Estimates, from a fitted model

For each compound: ML-estimated enthalpy of formation [eV/atom]; ML-estimated thermal conductivity [W/(m K)]
tetragonal iron(IV) fluoride (FeF4) (P42/mnm): -2.0 3.05
RbAl13: -0.03 45.9
Na2ZnH4: -0.22 2.46
ZrAg2O3: -1.9 1.54
EuFeNi4: -0.19 23.3
PbS0.4O1.6: -1.3 1.37
Pr5P3: -1.3 7.0
Hf10Ge3Ir: -0.63 8.2
SrAlSnFO4: -3.0 2.97
Na3MoP3 (Cc): -0.49 2.30
SrAs2O6: -2.1 7.3
HgH2 (R-3m): 0.26 2.93
calcium thiosilicate (Ca2SiS4): -1.8 2.56
I3N: 0.35 1.11
OsN4: 0.57 34.1
K2LiGdCl6: -2.4 1.04
CrO4: -1.1 3.58
Sn4Al23Ni6: -0.32 36.4
As4Sr3O13: -2.2 3.01
TlAg9Se5: -0.15 0.194
Eu2Te3: -1.6 1.39
Ta5Mo3: -0.16 68
ScCd2: -0.32 32.0
BaNiPt3O8: -1.2 5.2